Calculated results with some random noise added

## β-Ga2O3, N substituting for O
approximate HSE06 results
ε(+1/0) above the valence band maximum: 2.01 eV

## wurtzite GaN [P63mc], Zn-on-Ga substitution as a nearest neighbour of the F-on-N substitution
approximate HSE06 results
energy of the +1/-1 transition above the valence band top: 3.03 eV

## rutile GeO2 [P42/mnm], first-neighbour pair formed by one Sb atom in place of a host Ge atom and a single F atom replacing O
approximate HSE06 results
position of the +2/0 level above the VBM: 3.25 eV

## cubic Sc2O3 [Ia-3], complex of fluorine at an oxygen site and a V_Sc vacancy
approximate HSE06 results
remark: the host may rearrange around F_O–v_Sc(+2); the host may rearrange around F_O–v_Sc(+1)
+2/+1 thermodynamic level (from VBM): 0.89 eV

## diamond cubic Si [Fd-3m], gold substituting for silicon next to an extra, interstitial carbon atom
approximate HSE06 results
remark: Au_Si–C_i(-1) can rearrange into a lower defect; Au_Si–C_i can rearrange into a lower defect
transition level above valence band (0/-1): 0.18 eV

## In0.5Ga0.5As, with In and Ga in alternate (001) planes (the real alloy is mostly random), first-neighbour pair formed by a vacant Ga site and Zn on the Ga sublattice
approximate HSE06 results
remark: Zn_Ga–v_Ga(-2) is lower with its parts further apart; the host may rearrange around Zn_Ga–v_Ga(-2); Zn_Ga–v_Ga can rearrange into a lower defect; at or just beyond a band edge in HSE06
position of the -2/-3 level above the VBM: 1.34 eV

## 4H-SiC, Ti_Si-N_i pair
approximate HSE06 results
remark: Ti_Si–N_i can rearrange into a lower defect
transition level above valence band (+1/0): 0.08 eV

## wurtzite BeO [P63mc], 1NN complex of an extra H atom between lattice sites with F on the O sublattice
approximate HSE06 results
remark: some electrons of F_O–H_i(-4) may be the host's own; F_O–H_i(-4) may not be converged
ε(-2/-4) referenced to the valence band edge: 8.67 eV

## bulk hexagonal BN, C_N substitution paired with an extra, interstitial H atom
approximate HSE06 results
remark: C_N–H_i(-2) is lower with its parts further apart
(0/-2) level measured from the valence band maximum: 4.96 eV

## monoclinic ZrO2, N at a site normally held by O directly beside a single Al atom replacing Zr
approximate HSE06 results
remark: Al_Zr–N_O(+4) has rearranged away from the named sites
transition level above valence band (+4/+3): 0.84 eV

## cubic In2O3, Mo_In-Si_In pair
approximate HSE06 results
thermodynamic charge transition level (+3/+2) from the valence band: 2.04 eV

## sphalerite (ZnS), 1NN complex of Ag on the Zn sublattice with an extra H atom between lattice sites
approximate HSE06 results
location of ε(+1/0) above the valence band edge: 0.23 eV